Approximate values from a learned model for possibly hypothetical materials.

compound & space group & case & theory & remark & result \\
\hline
GaN (10$\bar{1}$0) with a MoIr overlayer & - & - & ML-r2SCAN with HSE06 band edges & this method failed a lab check & electron injection barrier 1.13 eV \\
β-Al$_{1.5}$In$_{0.25}$Ga$_{0.25}$O$_3$/β-Al$_{1.25}$In$_{0.5}$Ga$_{0.25}$O$_3$ heterojunction, ($\bar{2}$01) orientation, at the in-plane lattice constant of β-AlGaO$_3$ & - & - & an ML model of a dielectric-dependent hybrid with spin–orbit coupling & this method failed a lab check & conduction band offset of β-Al$_{1.25}$In$_{0.5}$Ga$_{0.25}$O$_3$ with respect to β-Al$_{1.5}$In$_{0.25}$Ga$_{0.25}$O$_3$ -0.44 eV \\
Sr$_8$SnTi$_7$O$_{24}$ & I4mm & migration of the Sr vacancy, ion charge: 2, path: the easiest & ML-r2SCAN on a learned potential's paths & - & barrier height for migration 3.92 eV \\
Ca$_{0.5}$Pb$_{0.5}$Zr$_{0.75}$Sn$_{0.25}$O$_3$/Bi$_{0.5}$Y$_{0.5}$ScO$_3$ heterojunction, (001) orientation, at the in-plane lattice constant of BaZr$_{0.75}$Sn$_{0.25}$O$_3$ & - & - & an ML model of a dielectric-dependent hybrid with spin–orbit coupling & this method failed a lab check & valence band offset of Ca$_{0.5}$Pb$_{0.5}$Zr$_{0.75}$Sn$_{0.25}$O$_3$ with respect to Y$_{0.5}$Bi$_{0.5}$ScO$_3$ 0.03 eV \\
crystalline NbTc on amorphous ZrO2 with 7 O/nm² between them & - & - & ML-r2SCAN & a learned potential made the glass; this method failed a lab check & effective metal work function 4.15 eV \\
Ag$_{0.5}$K$_{0.5}$NbO$_3$/SrGeO$_3$ heterojunction, (001) orientation, at the in-plane lattice constant of Sr$_{0.5}$Pb$_{0.5}$Zr$_{0.25}$Ge$_{0.75}$O$_3$ & - & - & an ML model of a dielectric-dependent hybrid with spin–orbit coupling & this method failed a lab check & valence band offset of K$_{0.5}$Ag$_{0.5}$NbO$_3$ with respect to SrGeO$_3$ 0.29 eV \\
Ni (001)/Sn-terminated Ti$_2$SnC (0001) (211 MAX structure) stack & - & - & ML-r2SCAN+rVV10 & this method failed a lab check & interface separation energy 3.57 J m-2 \\
cubic Ti$_2$C (100)/tetragonal CaO$_2$ (001) & - & - & ML-r2SCAN+rVV10 with HSE06 band edges & this method failed a lab check & electron injection barrier 2.66 eV \\
SnSi2O6 & P42/mnm & - & ML-HSE06 & - & predicted band-gap energy 4.81 eV \\
NbGa3 on AlGaAs2(001) & - & - & ML-r2SCAN & - & energy per unit interface area 1.09 J m-2 \\
Na3RuTi2S6 & C2/m & - & ML-r2SCAN & - & formation energy per atom -1.34 eV/atom \\
L21 Co$_2$FeAl (100)/monoclinic HfS$_3$ (001) & - & - & ML-r2SCAN+rVV10 with HSE06 band edges & this method failed a lab check & electron injection barrier 0.17 eV \\
Lu$_2$GeI$_2$ & R$\bar{3}$m & - & ML-r2SCAN+rVV10 & - & effective mass of a hole (m*$_h$) 0.73 m_0 \\
AlN/In$_{0.0625}$Al$_{0.375}$Ga$_{0.5625}$N heterojunction, (0001) orientation, at the in-plane lattice constant of In$_{0.1875}$Ga$_{0.8125}$N & - & - & ML-HSE06 with spin–orbit coupling & this method failed a lab check & conduction band offset of In$_{0.0625}$Al$_{0.375}$Ga$_{0.5625}$N with respect to AlN -1.06 eV \\
YHo$_2$B$_{18}$ & P4/mmm & - & ML-r2SCAN & - & shear modulus 106 GPa \\
fcc Cu (111)/cubic K$_2$Se (111) & - & - & ML-r2SCAN+rVV10 with HSE06 band edges & this method failed a lab check & electron injection barrier 1.22 eV \\